crystal & method & remark & conduction-band offset (Zn₀.₀₆₂₅Cd₀.₉₃₇₅Se minus CdSe) [eV] \\
\hline
CdSe/Zn0.0625Cd0.9375Se on In0.5625Al0.4375As(001) & ML-HSE06 + spin-orbit coupling & this method failed a lab check & 0.04 \\